Machine-learning estimates, not calculations

Q: What does ML-r2SCAN+rVV10 give for Fm-3m PmPo(100) on Fm-3m Cu(110)?
A: The work of separation is 1.87 J/m^2.

Task: estimate the ML-r2SCAN+rVV10 result for tungsten(110)/calcium hexaboride-structured yttrium hexaboride (111) (remark: this method has passed no lab check, and failed one on pairs that react).
Answer: work of separation 3.77 J/m^2

Q: What does ML-r2SCAN+rVV10 give for a rhombohedral trinickel diselenide (101̄1)/L12 ThRh₃(111) junction?
A: The work of separation is 2.24 J/m^2.

Q: What does ML-r2SCAN+rVV10 give for lead(111)/Ti-terminated 211 MAX-structured titanium tin carbide (0001) (remark: this method has passed no lab check, and failed one on pairs that react)?
A: The work of separation is 2.62 J/m^2.

Q: What does ML-r2SCAN+rVV10 give for Ca(111) on Si-ended W5Si3(110) (W5Si3 structure) (remark: this method has passed no lab check, and failed one on pairs that react)?
A: The work of separation is 2.23 J/m^2.

Task: estimate the ML-r2SCAN+rVV10 result for a rhombohedral bismuth(0001)/L12 HfIr₃(100) junction.
Answer: work of separation 2.76 J/m^2

Q: What does ML-r2SCAN+rVV10 give for an α-V₂C(110)/tetragonal zirconia(100) junction (remark: this method failed a lab check: work of separation)?
A: The work of separation is 3.35 J/m^2.

Q: What does ML-r2SCAN+rVV10 give for a tetragonal titanium aluminide (001)/hexagonal Nb₅N₆(101̄0) junction?
A: The work of separation is 4.68 J/m^2.

Q: What does ML-r2SCAN+rVV10 give for P21/m MoTe2(001) on Fm-3m HfN(100)?
A: The work of separation is 1.48 J/m^2.

Task: estimate the ML-r2SCAN+rVV10 result for a cubic iron(110)/tetragonal lanthanum copper oxysulfide (001) junction (remark: this method failed a lab check: work of separation).
Answer: work of separation 1.87 J/m^2

Task: estimate the ML-r2SCAN+rVV10 result for a tetragonal Ca₄As₂O(101)/trigonal SrMg₂Sb₂(0001) junction.
Answer: work of separation 1.11 J/m^2

Q: What does ML-r2SCAN+rVV10 give for a cubic MgAu(100)/rhombohedral NaScO₂(101̄4) junction (remark: this method failed a lab check: work of separation)?
A: The work of separation is 1.48 J/m^2.

Q: What does ML-r2SCAN+rVV10 give for a cubic iron(110)/rhombohedral KPrTe₂(101̄4) junction (remark: this method failed a lab check: work of separation)?
A: The work of separation is 1.48 J/m^2.

Q: What does ML-r2SCAN+rVV10 give for a hexagonal titanium(101̄0)/monoclinic scandium disilicate (110) junction (remark: this method failed a lab check: work of separation)?
A: The work of separation is 1.92 J/m^2.

Task: estimate the ML-r2SCAN+rVV10 result for Fm-3m LaMg3(110) on Fd-3m La2Hf2O7(110) (remark: this method failed a lab check: work of separation).
Answer: work of separation 0.93 J/m^2

Task: estimate the ML-r2SCAN+rVV10 result for an orthorhombic Ag₃Sn(001)/cubic rhodium silicide (111) junction.
Answer: work of separation 2.33 J/m^2

Task: estimate the ML-r2SCAN+rVV10 result for a tetragonal zirconium monosulfide (001)/orthorhombic Ru₂Si(010) junction.
Answer: work of separation 1.96 J/m^2

Task: estimate the ML-r2SCAN+rVV10 result for a fcc rhodium(111)/cubic barium oxide (100) junction (remark: this method failed a lab check: work of separation).
Answer: work of separation 1.14 J/m^2

Task: estimate the ML-r2SCAN+rVV10 result for an α2-Ti₃Al(101̄0)/hexagonal Ru₂B₃(101̄2) junction.
Answer: work of separation 6.27 J/m^2

Q: What does ML-r2SCAN+rVV10 give for a cubic sodium selenide (111)/trigonal CaCd₂Sb₂(011̄1) junction?
A: The work of separation is 0.21 J/m^2.

Task: estimate the ML-r2SCAN+rVV10 result for an orthorhombic rhodium(III) sulfide (001)/rhombohedral Ga₇Te₁₀(011̄2) junction.
Answer: work of separation 0.85 J/m^2

Task: estimate the ML-r2SCAN+rVV10 result for a cubic lanthanum antimonide (100)/cubic sodium selenide (110) junction (remark: this method failed a lab check: work of separation).
Answer: work of separation 0.75 J/m^2

Task: estimate the ML-r2SCAN+rVV10 result for a bcc tungsten(110)/monoclinic indium tantalate (110) junction (remark: this method failed a lab check: work of separation).
Answer: work of separation 1.93 J/m^2

Task: estimate the ML-r2SCAN+rVV10 result for a L12 trinickel silicide (110)/orthorhombic dicobalt silicide (100) junction.
Answer: work of separation 5.44 J/m^2